Estimated by a model fitted to DFT

{"compound": "KBr(110)/Al(111) interface", "method": "ML-predicted r²SCAN+rVV10", "remark": "this method failed a lab check: a work of adhesion's change between two substrates", "interface separation energy [J/m^2]": 0.3}
{"compound": "Fm-3m ThP(100) with a P4/mmm TiAl(001) overlayer", "method": "ML-predicted r²SCAN+rVV10", "work of separation per unit area [J/m^2]": 2.7}
{"compound": "Fm-3m NaCl(110) with a Fm-3m NiSi2(110) overlayer", "method": "ML-predicted r²SCAN+rVV10", "remark": "this method failed a lab check: work of separation", "work of separation per unit area [J/m^2]": 0.5}
{"compound": "P4/nmm LaOF(001) with a P4/nmm SrHCl(001) overlayer", "method": "ML-predicted r²SCAN+rVV10", "work of separation per unit area [J/m^2]": 1.1}
{"compound": "Fm-3m PbF2(110) with a Fm-3m Ir(100) overlayer", "method": "ML-predicted r²SCAN+rVV10", "remark": "this method failed a lab check: work of separation", "work of separation per unit area [J/m^2]": 0.8}
{"compound": "F-43m AlP(111)B with an I41/amd Mo2N(101) overlayer", "method": "ML-predicted r²SCAN+rVV10", "remark": "this method failed a lab check: work of separation", "work of separation per unit area [J/m^2]": 3.1}
{"compound": "Cmcm NbB(010) on P-3m1 SrMg2Sb2(0001)", "method": "ML-predicted r²SCAN+rVV10", "remark": "this method failed a lab check: work of separation", "work of separation per unit area [J/m^2]": 2}
{"compound": "F-43m BeTe(110) with a Cmcm CaAg(010) overlayer", "method": "ML-predicted r²SCAN+rVV10", "remark": "this method failed a lab check: work of separation", "work of separation per unit area [J/m^2]": 0.6}
{"compound": "LaGaO3(120)/Tl(0001) interface", "method": "ML-predicted r²SCAN+rVV10", "remark": "this method failed a lab check: a work of adhesion's change between two substrates", "interface separation energy [J/m^2]": 0.6}
{"compound": "Pm-3m LuMg(111) on P63/mmc Ru(10-11)", "method": "ML-predicted r²SCAN+rVV10", "work of separation per unit area [J/m^2]": 3.8}
{"compound": "I41/amd HfSiO4(101) with a P4/mmm MnPd(110) overlayer", "method": "ML-predicted r²SCAN+rVV10", "remark": "this method failed a lab check: work of separation", "work of separation per unit area [J/m^2]": 1.3}
{"compound": "CaZrO3(001)/Ce(001) interface", "method": "ML-predicted r²SCAN+rVV10", "remark": "this method failed a lab check: a work of adhesion's change between two substrates", "interface separation energy [J/m^2]": 1.6}
{"compound": "Fm-3m PbS(110) on P4mm PbTiO3(100)", "method": "ML-predicted r²SCAN+rVV10", "work of separation per unit area [J/m^2]": 0.7}
{"compound": "Fm-3m CaS(100) with a Fd-3m ZrW2(100) overlayer", "method": "ML-predicted r²SCAN+rVV10", "remark": "this method failed a lab check: work of separation", "work of separation per unit area [J/m^2]": 1.4}
{"compound": "Pnma PdGe(011) with a P6/mmm LaCu2(0001) overlayer", "method": "ML-predicted r²SCAN+rVV10", "work of separation per unit area [J/m^2]": 2.4}
{"compound": "I41md TaP(001) on Fd-3m YNi2(100)", "method": "ML-predicted r²SCAN+rVV10", "work of separation per unit area [J/m^2]": 3.9}